crystal, symmetry, theory, bulk elastic modulus [GPa]
cubic HfWFe4, #216, ML-r2SCAN+rVV10, 189
trigonal Cu8Mo4Ge7O24, #164, ML-r2SCAN+U, 128
monoclinic ZrAsS, #14, ML-r2SCAN, 113
orthorhombic Gd3Ca2Si3O11N, #22, ML-r2SCAN, 139
orthorhombic Nb7Ir2B10, #65, ML-r2SCAN, 291
triclinic In2Ge, #2, ML-r2SCAN, 43.3
triclinic ZnGa2HfS6, #2, ML-r2SCAN+rVV10, 40.0
C12H14Cl2I4O2Pb, P21/c, ML-r2SCAN+rVV10, 12.5